Q: What does ML-HSE06 hybrid DFT give for AgSnF5 (space group C2/c, monoclinic)?
A: The estimated electronic band gap is 3.36 eV.